Approximate values from a learned model for known or invented materials (not first-principles results)

Al0.875Ga0.125P/In0.1875Al0.4375Ga0.375P on InP(001)
functional: ML-HSE06+SOC
remark: this method failed a lab check
conduction band discontinuity ΔEc (positive if higher in In0.1875Al0.4375Ga0.375P): 0.20 eV

(021) Ca3UN4 surface [Cmmm, No. 65]
functional: ML-r²SCAN
ionization potential: 2.94 eV

MgIn2S4 [I-42m], Mg on In's site, in the growth that favours it most
functional: ML-r²SCAN+rVV10 with HSE06 band edges
remark: further charges may be stable
formation energy (EF = Eg/2): 0.67 eV

melt-quenched amorphous SiAsSe (atomic ratio Si:As:Se = 20:48:32)
functional: ML-r²SCAN with HSE06's shift
remark: a learned potential made the glass; this method failed a lab check
predicted band gap energy by the Tauc method: 1.51 eV

MgV2N4 [P-3m1]
functional: ML-r²SCAN
heat of formation: -0.93 eV/atom

VTe2/single-layer InSe contact
functional: ML-r²SCAN+rVV10 with HSE06 band edges
remark: this method failed a lab check
Schottky barrier to the conduction band: 0.78 eV

AlAs0.3125P0.6875/In0.4375Ga0.5625P on AlAs0.75P0.25(110)
functional: ML-HSE06+SOC
remark: this method failed a lab check
conduction band discontinuity ΔEc (positive if higher in In0.4375Ga0.5625P): 0.33 eV

Cs2RbTl3F6 [C2/m, No. 12]
functional: ML-r²SCAN+rVV10
heat of formation: -2.37 eV/atom